Rough figures, taken from calculations and perturbed at random

monoclinic HfO2, Ti replacing a Hf atom next to interstitial N
functional: approximate HSE06
remark: Ti_Hf–N_i(-3) can rearrange into a lower defect; a lower state of Ti_Hf–N_i(-4) may be missing; Ti_Hf–N_i can rearrange into a lower defect
transition level above valence band (-3/-4): 4.89 eV